Ti6Ge2Ga (P-62m)
functional: ML-r2SCAN
33 component of the elastic stiffness tensor in Voigt notation: 177 GPa

orthorhombic Al$_2$Ga$_{11}$Fe$_6$Sn$_3$Rh$_{12}$ (F222)
functional: ML-r2SCAN
33 component of the elastic stiffness tensor in Voigt notation: 246 GPa

tetragonal SrYPd$_2$ (P4/mmm)
functional: ML-r2SCAN
33 component of the elastic stiffness tensor in Voigt notation: 101 GPa

hexagonal ErBaAl (P$\bar{6}$2m)
functional: ML-r2SCAN
33 component of the elastic stiffness tensor in Voigt notation: 59 GPa

hexagonal Ca$_2$Rh$_3$Sb (P6$_3$/mmc)
functional: ML-r2SCAN
33 component of the elastic stiffness tensor in Voigt notation: 198 GPa

CaNi14Se8O11 (P21)
functional: ML-r2SCAN
33 component of the elastic stiffness tensor in Voigt notation: 142 GPa

triclinic Y$_2$S$_5$ (P1)
functional: ML-r2SCAN+rVV10
33 component of the elastic stiffness tensor in Voigt notation: 109 GPa

monoclinic Sr$_4$Lu$_6$Fe$_5$O$_{20}$ (P2$_1$)
functional: ML-r2SCAN+U
33 component of the elastic stiffness tensor in Voigt notation: 229 GPa

orthorhombic CrAl$_6$In (Imma)
functional: ML-r2SCAN
33 component of the elastic stiffness tensor in Voigt notation: 148 GPa

monoclinic Pd$_8$AuGe$_2$ (C2/m)
functional: ML-r2SCAN
33 component of the elastic stiffness tensor in Voigt notation: 212 GPa

triclinic SrSc$_2$Ta$_4$O$_{14}$ (P1)
functional: ML-r2SCAN
33 component of the elastic stiffness tensor in Voigt notation: 260 GPa

CoRhIn4 (Cmcm)
functional: ML-r2SCAN
33 component of the elastic stiffness tensor in Voigt notation: 140 GPa

triclinic AcIn$_9$Ag$_3$P$_7$O$_6$ (P$\bar{1}$)
functional: ML-r2SCAN+rVV10
33 component of the elastic stiffness tensor in Voigt notation: 96 GPa

orthorhombic Sc$_2$RhPt$_5$ (Pbam)
functional: ML-r2SCAN
33 component of the elastic stiffness tensor in Voigt notation: 313 GPa

trigonal La$_2$TlInGa$_2$Cl$_{12}$ (P312)
functional: ML-r2SCAN+U
33 component of the elastic stiffness tensor in Voigt notation: 24 GPa

Ti3AlC2 (P63/mmc)
functional: ML-r2SCAN
33 component of the elastic stiffness tensor in Voigt notation: 318 GPa